Estimated by a model fitted to DFT

Within ML-r²SCAN+rVV10, Ca(001) on RuB2(110) (ruthenium diboride structure) (remark: this method has passed no lab check, and failed one on pairs that react) is found to have a work of interfacial separation per unit area of 2.46 J/m².
the AlTi4N3(0001)/Ba3As2O8(0001) interface was studied in ML-r²SCAN+rVV10 (remark: this method failed a lab check: work of separation), where its interface separation energy equals 0.66 J/m².
Within ML-r²SCAN+rVV10, Fm-3m ScSb(100) on Fm-3m MgSe(100) (remark: this method failed a lab check: work of separation) is found to have an interface separation energy of 0.36 J/m².
I4/mcm Ta2Ni(101) on Im-3m Ta(110) was studied in ML-r²SCAN+rVV10, where its interface separation energy equals 4.77 J/m².
Within ML-r²SCAN+rVV10, the RbN3(001)/PbS(110) interface is found to have an interface separation energy of 0.4 J/m².
the MnPt(001)/PdSi(101) interface was studied in ML-r²SCAN+rVV10, where its interface separation energy equals 3.28 J/m².
Within ML-r²SCAN+rVV10, the InGaN2(100) [wurtzite (11-20)]/AlNbO4(001) interface is found to have an interface separation energy of 0.96 J/m².
Within ML-r²SCAN+rVV10, the Ga2Se3(010)/Ge(100) interface is found to have an interface separation energy of 0.9 J/m².
the MoC(10-10)/SrPd2(100) interface was studied in ML-r²SCAN+rVV10, where its interface separation energy equals 3.44 J/m².
the TbZn(110)/Co2Al9(011) interface was studied in ML-r²SCAN+rVV10, where its interface separation energy equals 2.47 J/m².
Within ML-r²SCAN+rVV10, the CuScO2(11-20)/CsCl(100) interface is found to have an interface separation energy of 0.64 J/m².
Within ML-r²SCAN+rVV10, the Ag(110)/CuInS2(101) interface (remark: this method failed a lab check: work of separation) is found to have an interface separation energy of 1.26 J/m².
the Hf5Te4(100)/Nb3Te(110) interface was studied in ML-r²SCAN+rVV10, where its interface separation energy equals 2.6 J/m².
Within ML-r²SCAN+rVV10, Cmcm V2B3(010) on I-42m Cu2CdSiTe4(001) (remark: this method failed a lab check: work of separation) is found to have an interface separation energy of 1.95 J/m².
Within ML-r²SCAN+rVV10, the HfSiS(001)/Li2Se(110) interface (remark: this method failed a lab check: work of separation) is found to have an interface separation energy of 0.29 J/m².
Within ML-r²SCAN+rVV10, the HfB12(110)/TaN(10-10) [P-62m] interface is found to have an interface separation energy of 4.32 J/m².